Surrogate-model predictions

HoTl(100) deposited on RbLaO<sub>2</sub>(10-14)
functional: ML-r2SCAN+rVV10
remark: this method failed a lab check: work of separation
work of separation: 1.56 J/m²

P-3m1 Ti2O(0001) on I4/mmm Ba4As2O(001)
functional: ML-r2SCAN+rVV10
remark: this method failed a lab check: work of separation
work of separation: 1.49 J/m²

Im-3m Nb(110) on I4/mmm OsAl2(101)
functional: ML-r2SCAN+rVV10
remark: this method failed a lab check: work of separation
work of separation: 3.99 J/m²

hexagonal copper aluminum oxide (11-20) deposited on potassium telluride (111)
functional: ML-r2SCAN+rVV10
work of separation: 0.55 J/m²

scandium digermanide (010) deposited on Nb<sub>2</sub>AlC(0001)
functional: ML-r2SCAN+rVV10
work of separation: 4.6 J/m²

Cu<sub>6</sub>Sn<sub>5</sub>(100) deposited on barium telluride (100)
functional: ML-r2SCAN+rVV10
remark: this method failed a lab check: work of separation
work of separation: 0.76 J/m²

P63/mmc Nb2GaC(0001) on I-4 Zr3Te(110)
functional: ML-r2SCAN+rVV10
work of separation: 4.39 J/m²

titanium disulfide (0001) deposited on magnesium aluminate (100)
functional: ML-r2SCAN+rVV10
work of separation: 0.24 J/m²

V<sub>3</sub>S(110) deposited on rubidium hexachlorotellurate (100)
functional: ML-r2SCAN+rVV10
remark: this method failed a lab check: work of separation
work of separation: 0.45 J/m²

HfIr<sub>3</sub>(111) deposited on tantalum diboride (0001)
functional: ML-r2SCAN+rVV10
work of separation: 5.8 J/m²

ruthenium(10-10) deposited on RbPrSe<sub>2</sub>(10-14)
functional: ML-r2SCAN+rVV10
remark: this method failed a lab check: work of separation
work of separation: 1.8 J/m²

Cu<sub>3</sub>Au(100) deposited on zinc telluride (100)
functional: ML-r2SCAN+rVV10
remark: this method failed a lab check: work of separation
work of separation: 1.45 J/m²

I4/mmm TiGa3(001) on P63/mmc Ti(0001)
functional: ML-r2SCAN+rVV10
work of separation: 4.18 J/m²

P63/mmc Cr2AlC(10-10) on I4/mcm CoSn2(100)
functional: ML-r2SCAN+rVV10
work of separation: 1.75 J/m²

neodymium orthoborate (100) deposited on AlGaN<sub>2</sub>(100) [wurtzite (11-20)]
functional: ML-r2SCAN+rVV10
work of separation: 1.82 J/m²

titanium(III) oxide (11-20) deposited on niobium diselenide (0001)
functional: ML-r2SCAN+rVV10
work of separation: 0.8 J/m²

calcium oxide (100) deposited on AlGa<sub>3</sub>N<sub>4</sub>(010) [wurtzite (11-20)]
functional: ML-r2SCAN+rVV10
work of separation: 0.94 J/m²

C2/m NbSb2(001) on Fd-3m Bi2Ru2O7(110)
functional: ML-r2SCAN+rVV10
work of separation: 3.17 J/m²

scandium dodecaboride (100) deposited on t-ZrO<sub>2</sub>(100)
functional: ML-r2SCAN+rVV10
remark: this method failed a lab check: work of separation
work of separation: 2.06 J/m²

rhodium(100) deposited on praseodymium scandate (100)
functional: ML-r2SCAN+rVV10
remark: this method failed a lab check: work of separation
work of separation: 2.13 J/m²

Nb(110) on Nb-ended NbB2(0001) (aluminium diboride structure)
functional: ML-r2SCAN+rVV10
remark: this method has passed no lab check, and failed one on pairs that react
work of separation: 5.19 J/m²

Pbcn Mo2C(101) on P213 PtAl(111)
functional: ML-r2SCAN+rVV10
work of separation: 4.06 J/m²

P21/m Ir4Si5(001) on P-6m2 InSe(0001)
functional: ML-r2SCAN+rVV10
remark: this method failed a lab check: work of separation
work of separation: 0.71 J/m²

lanthanum monotelluride (100) deposited on AlGaN<sub>2</sub>(010) [wurtzite (10-10)]
functional: ML-r2SCAN+rVV10
remark: this method failed a lab check: work of separation
work of separation: 1.44 J/m²

YRh<sub>2</sub>(110) deposited on Mo<sub>3</sub>Te<sub>4</sub>(01-12)
functional: ML-r2SCAN+rVV10
work of separation: 1.92 J/m²

strontium(10-10) deposited on calcium orthostannate (010)
functional: ML-r2SCAN+rVV10
remark: this method failed a lab check: work of separation
work of separation: 2.77 J/m²

Fd-3m YNi2(100) on P21 HfZrO4(001) [ferroelectric hafnia (100)]
functional: ML-r2SCAN+rVV10
remark: this method failed a lab check: work of separation
work of separation: 2.47 J/m²

nickel monosilicide (001) deposited on tantalum monoboride (111)
functional: ML-r2SCAN+rVV10
work of separation: 3.8 J/m²

PtAl(111) deposited on Co<sub>2</sub>MnSi(111)
functional: ML-r2SCAN+rVV10
work of separation: 4.61 J/m²

Pm-3m ScPt3(100) on P63/mmc LaSeF(10-12)
functional: ML-r2SCAN+rVV10
remark: this method failed a lab check: work of separation
work of separation: 1.68 J/m²

ruthenium(10-10) deposited on tin monoxide (001)
functional: ML-r2SCAN+rVV10
remark: this method failed a lab check: work of separation
work of separation: 2.02 J/m²

Pt<sub>2</sub>Si<sub>3</sub>(10-10) deposited on body-centered cubic tungsten(100)
functional: ML-r2SCAN+rVV10
work of separation: 4.67 J/m²